Within ML-hybrid DFT (HSE06), TlBaSrYCu2O7 (Pm) is found to have an optical permittivity ε_opt of 4.8.